README: all listed values are machine-learned estimates of what the stated method would give and should not be cited as calculations or measurements. Some random noise has been added.

For reference, the estimated DFT (r2SCAN) interfacial work of separation for an overlayer of molybdenum(110) on tantalum nitride (11-20) (ε-TaN structure) with 1.4e15 atoms/cm² of Cl at the buried interface (remark: not checked against measurements) is 0.9 J m⁻².
For the nickel monoaluminide (110)/pentatitanium trisilicide (10-10) (Mn5Si3 structure) interface with B at an areal density of 10.6 nm^-2 (remark: this method has passed no lab check, and failed one on pairs that react), we find the estimated r2SCAN+rVV10 relaxed separation work (lower of the values for leaving the impurity on the film or on the substrate) to be 3.20 J m⁻².
As for a layer of molybdenum(110) on a substrate of tantalum(V) nitride (110) (pseudobrookite structure) with 1/2 ML of Ti sandwiched between them (remark: this method failed its lab check), the interfacial work of separation (both surfaces relaxed, impurity retained by the one that binds it more strongly) with estimated r2SCAN+rVV10 comes out at about 2.8 J m⁻².
System: the indium(101)/yttrium fluoride (111) (β-YF3 structure) stack with 1.3e15 Si atoms per square centimetre between the layers (remark: this method failed a lab check: a work of adhesion's change between two substrates); functional: estimated r2SCAN+rVV10; impurity-modified work of separation: 0.5 J m⁻².
If you need the relaxed work of separation (cost per unit area of detaching the film, with the impurity on the more favourable face) for the bismuth(0001)/yttrium hexaboride (111) (calcium hexaboride structure) stack with 2.14 ML of P between the layers (remark: this method has passed no lab check, and failed one on pairs that react), estimated r2SCAN+rVV10 gives 0.4 J m⁻².
Going by estimated DFT (r2SCAN), the relaxed work of separation (impurity left on the energetically preferred surface) for the titanium aluminide (101)/hafnium oxide (111) (baddeleyite structure) junction incorporating O at 6.2 atoms per nm² (remark: not checked against measurements) should be 1.1 J m⁻².
At the estimated r2SCAN+rVV10 level, the work of separation after relaxation for an interface holding F at 6.2 atoms per nm² between potassium(110) and titanium nitride (110) (rock salt structure) (remark: this method has passed no lab check, and failed one on pairs that react) is 1.52 J m⁻².
